| compound | space group | system | functional | migration barrier [eV] |
|---|---|---|---|---|
| SrCa$_2$WN$_4$ | #31 | N vacancy hopping, ion charge: -3, path: the easiest | ML-HSE06 on a learned potential's paths | 1.40 |
| CaNbV$_5$O$_{16}$ | #182 | Ca vacancy hopping, ion charge: 2, path: the easiest | ML-HSE06 on a learned potential's paths | 1.81 |
| ordered Hg$_{0.125}$Cd$_{0.875}$S | #44 | S hopping between interstitial positions, path: the easiest | ML-r²SCAN+rVV10 on a learned potential's paths | 0.56 |
| CeTh2Zn2WO10 | Pna21 | W migration by the interstitial mechanism, charge: 1, path: the easiest | ML-HSE06 on a learned potential's paths | 1.35 |
| Ba$_3$Ni$_8$Cu | #166 | Ni hopping between interstitial positions, path: the easiest | ML-r²SCAN on a learned potential's paths | 0.71 |
| BaCa2Ag4 | Immm | Ag migration by the interstitial mechanism, path: the easiest | ML-r²SCAN on a learned potential's paths | 0.19 |
| Lu2MgHfO6 | P21/c | Lu migration by the interstitial mechanism, charge: 2, path: the easiest | ML-HSE06 on a learned potential's paths | 1.48 |
| Mo$_3$Ge | #223 | Mo vacancy hopping, path: the easiest | ML-r²SCAN on a learned potential's paths | 1.64 |
| CaCuIn$_2$ | #63 | Ca vacancy hopping, path: the easiest | ML-r²SCAN on a learned potential's paths | 1.21 |
| Ca$_2$La$_2$O$_7$ | #74 | Ca vacancy hopping, ion charge: 2, path: the easiest | ML-HSE06 on a learned potential's paths | 1.25 |
| Sc2As3 | Pnma | As migration by the vacancy mechanism, path: the easiest | ML-r²SCAN on a learned potential's paths | 0.54 |
| RaZr$_6$O$_{13}$ | #2 | Zr vacancy hopping, ion charge: 3, path: the easiest | ML-HSE06 on a learned potential's paths | 2.47 |
| BaLa2O4 | Pnma | O migration by the vacancy mechanism, charge: -2, path: the easiest | ML-HSE06 on a learned potential's paths | 0.39 |
| high-temperature hexagonal barium aluminum oxide | - | Ba hopping between interstitial positions, ion charge: 2, path: the easiest | ML-r²SCAN on a learned potential's paths | 1.08 |
| ordered Mg$_{0.5}$Hg$_{0.5}$Te | #160 | Mg vacancy hopping, ion charge: 2, path: the easiest | ML-r²SCAN+rVV10 on a learned potential's paths | 0.83 |
| KVO2(SO4) | P212121 | K migration by the vacancy mechanism, charge: 2, path: the easiest | ML-r²SCAN on a learned potential's paths | 0.84 |
| MoSn2 | R-3m | Sn migration by the vacancy mechanism, path: the easiest | ML-r²SCAN on a learned potential's paths | 0.48 |
| CaCSe | C2/m | Se migration by the vacancy mechanism, charge: -2, path: the easiest | ML-r²SCAN on a learned potential's paths | 1.12 |
| In$_7$ScO$_{12}$ | #15 | O vacancy hopping, ion charge: -2, path: the easiest | ML-r²SCAN on a learned potential's paths | 0.96 |
| SrBi4Te7 | P-3m1 | Te migration by the interstitial mechanism, path: the easiest | ML-r²SCAN+rVV10 on a learned potential's paths | 0.60 |
| Sr$_3$Sn$_2$O$_7$ | #139 | Sr vacancy hopping, ion charge: 2, path: the easiest | ML-r²SCAN on a learned potential's paths | 1.62 |
| orthorhombic GdTiO$_3$ | - | Gd vacancy hopping, ion charge: 3, path: the easiest | ML-r²SCAN+U on a learned potential's paths | 3.05 |
| Ir2CuGa | Fm-3m | Ir migration by the interstitial mechanism, path: the easiest | ML-r²SCAN on a learned potential's paths | 0.62 |
| Sr4Sb2O | P21/m | Sr migration by the vacancy mechanism, charge: 3, path: the easiest | ML-r²SCAN on a learned potential's paths | 0.73 |